Approximate values from a learned model for known or invented materials:

Task: estimate the ML-r²SCAN result for Au7 Ge1 Sr2 (P-4m2).
Answer: average interband dielectric loss factor ε″ over the 800–2500 nm band 40

Q: What does ML-r²SCAN give for Sr2Ca3Ga6Cu4Ni5Ru5 (P4/mmm)?
A: The average interband dielectric loss factor ε″ over the 800–2500 nm band is 31.

Task: estimate the ML-r²SCAN result for PtIr3 (Pm-3m).
Answer: average interband dielectric loss factor ε″ over the 800–2500 nm band 75

Task: estimate the ML-r²SCAN result for Hf2 Pt3 Ti1 Y6 (P4/mmm).
Answer: average interband dielectric loss factor ε″ over the 800–2500 nm band 38

Task: estimate the ML-r²SCAN result for Ca1 P1 Pt5 (P4/mmm).
Answer: average interband dielectric loss factor ε″ over the 800–2500 nm band 26

Q: What does ML-r²SCAN give for Ir3 Zn1 (Pm-3m)?
A: The average interband dielectric loss factor ε″ over the 800–2500 nm band is 67.

Q: What does ML-r²SCAN give for Se1 Zr1 (Cccm)?
A: The average interband dielectric loss factor ε″ over the 800–2500 nm band is 26.

Task: estimate the ML-r²SCAN result for ScIr3Pd4 (Pm).
Answer: average interband dielectric loss factor ε″ over the 800–2500 nm band 68

Task: estimate the ML-r²SCAN result for C3 Ta2 V2 (C2/m).
Answer: average interband dielectric loss factor ε″ over the 800–2500 nm band 34

Q: What does ML-r2SCAN+rVV10 give for As4 La1 Li2 Sr2 (C2/m)?
A: The average interband dielectric loss factor ε″ over the 800–2500 nm band is 3.

Task: estimate the ML-r²SCAN result for AlSnMo3Au3 (R3m).
Answer: average interband dielectric loss factor ε″ over the 800–2500 nm band 32

Q: What does ML-r²SCAN give for Co3 Ir3 Se6 Tl3 Zr26 (C2/c)?
A: The average interband dielectric loss factor ε″ over the 800–2500 nm band is 40.